Learned estimates of DFT results for possibly hypothetical materials:

Compound  Space group  System  Theory  Result
orthorhombic Y5V5Pb3O22  Pmc2_1, No. 26  (011) face  ML-r2SCAN meta-GGA  surface energy 0.83 J/m²
Fm-3m BaF2(111)/F-43m LiAlSi(100)  -  -  ML-r2SCAN+rVV10 with HSE06 band edges  valence offset (film less substrate) -6.52 eV